* ZnO(0001) with a TiNi₂Ga overlayer: ML-r2SCAN energy per unit interface area -1.3 J/m2
* Na3Be3Sn3P7 in P-3c1: ML-r2SCAN high-frequency dielectric constant 9
* tetragonal BiVO₄ in I4₁/a, no. 88, Pb replacing Bi, Δμ at the growth limit of lowest defect ΔH_f: ML-r2SCAN with HSE06 band edges (remark: further charges may be stable) formation energy ΔE_f with the Fermi level at the center of the bandgap 0.4 eV
* amorphous La₂O₃-doped Nb₂O₅ (14 mol% La₂O₃): ML-r2SCAN+rVV10 (remark: a learned potential made the glass) tensile modulus 68 GPa
* orthorhombic Pd₂₁Pt₄Se₆S₂₄ in Immm, no. 71: ML-r2SCAN+rVV10 estimated band gap E_g 0.0 eV
* a-ZnO-SnO₂-SiO₂-In₂O₃ (20.5 mol% SnO₂, 9.2 mol% SiO₂ and 2.6 mol% In₂O₃, balance ZnO): ML-r2SCAN (remark: a learned potential made the glass) dielectric constant κ (static) 13
* Fd-3m ZrMo2(100) on R-3m Ba3P2O8(0001): ML-r2SCAN+rVV10 with HSE06 band edges (remark: this method failed a lab check) Schottky barrier Φ_n 2.1 eV
* monoclinic Eu₂MgVO₆ in C2/m, no. 12: ML-r2SCAN (remark: without LO-TO splitting) highest-frequency Γ mode without LO–TO splitting 726 cm-1
* hexagonal Mn in P6₃/mmc, no. 194, dilute Pd impurity: ML-r2SCAN ΔH_sol (elemental solute reference) -0.7 eV
* orthorhombic Mg₂SnBi in Cmcm, no. 63: ML-r2SCAN+rVV10 bulk elastic modulus 43 GPa
* monoclinic Sc₂WC₂ in C2/c, no. 15: ML-r2SCAN electrical resistivity at 300 K 41 micro-ohm cm
* rhombohedral Cu₃BO₃ in R32, no. 155: ML-r2SCAN+rVV10 estimated band gap E_g 0.8 eV
* orthorhombic Mg₃Zr₁₃ in Amm2, no. 38: ML-r2SCAN shear modulus μ 38 GPa
* Cu6ZnSn in Pmm2, (010) surface: ML-r2SCAN vacuum work function 4.5 eV
* Zn0.4375Cd0.5625Se/InSb on InP(001): ML-HSE06 with spin–orbit coupling (remark: this method failed a lab check) band offset CBM(second layer) − CBM(first layer) 0.2 eV
* monoclinic K₄TaNb₂AsO₁₂ in C2/c, no. 15: ML-r2SCAN high-frequency dielectric constant 4.5